Rough figures, taken from calculations and perturbed at random

Crystal & System & Method & Remark & Result \\
\hline
monoclinic hafnium oxide & niobium–barium defect pair (NbHf–BaHf) & approximate HSE06 & - & charge-state transition level (-/2-) under the CBM 1.78 eV \\
4H-silicon carbide & vacancy–chlorine defect pair (VC–ClC) & approximate HSE06 & Cl_C–v_C(+5) may not be converged & association energy for E$_{F}$ at the VBM (positive means attraction) -1.96 eV \\